The numbers that follow are not calculations or measurements: all are machine-learned estimates of what the specified method would give. Some random noise has been added.

When an interface between YSb and Ge(001) containing Hf at an interstitial site (remark: an idealized interface) is treated with ML-r2SCAN, the segregation energy (energy change on moving the dopant from inside the semiconductor to its most stable interface site) is -2.2 eV.
The ML-r2SCAN segregation energy (negative when the best interface site is more stable than a site inside the semiconductor) for Zn substituting for Ge placed at the Al-on-Ge(001) interface (remark: an idealized interface) is -0.5 eV.
Using ML-r2SCAN, we find that the segregation energy per atom (most stable interface position minus a position inside the semiconductor) for an interface between Pt3Si and SiGe(001) containing Mg occupying one Si site (remark: an idealized interface) is -2.2 eV.
In ML-r2SCAN, the dopant segregation energy (positive if the dopant prefers the semiconductor interior to every interface site) associated with one Fe atom in an interstitial position at the interface of Si(001) with an overlayer of HfGe2 (C49) (remark: an idealized interface) is about -2.1 eV.
Result for substitutional As on the Ge site at the interface of Nb3Au2 (relaxed from COD 1510447) on Ge(001) (remark: an idealized interface), ML-r2SCAN level, interface segregation energy (lowest-energy interface site minus semiconductor bulk site): -1.0 eV.
Result for a single Co interstitial where Mo3Si (A15) meets Ge(001) (remark: an idealized interface), ML-r2SCAN level, bulk-to-interface transfer energy (dopant energy at the best interface site minus that in the semiconductor): about -2.7 eV.
Evaluating the segregation energy per dopant atom for a single Li interstitial at the interface of Si(111) with an overlayer of TiC (remark: an idealized interface) with ML-r2SCAN gives -0.6 eV.
Modelling C occupying one Si site in the interfacial region of PtIn2/Si(111) (remark: an idealized interface) with ML-r2SCAN, one finds that the segregation energy is -1.0 eV.
We report the ML-r2SCAN interfacial segregation energy (energy at the preferred interface site, taking the semiconductor interior as zero) for substitutional N at the Y/Ge(111) interface (remark: an idealized interface) as about -3.71 eV.
For the CoSi2 (fluorite type)/Ge(110) interface with an extra Ti atom between lattice sites (remark: an idealized interface), the minimum segregation energy (interface minus semiconductor interior, at the most favourable site) at the ML-r2SCAN level of theory is -3.4 eV.
Modelling the Te_Ge substitutional defect at the Ge(111) face beneath a layer of Mo (remark: an idealized interface) with ML-r2SCAN, one finds that the segregation energy per atom (most stable interface position minus a position inside the semiconductor) is about -2.7 eV.
We report the ML-r2SCAN best-site segregation energy for In substituting for Ge where Cr meets Ge(001) (remark: an idealized interface) as -0.4 eV.
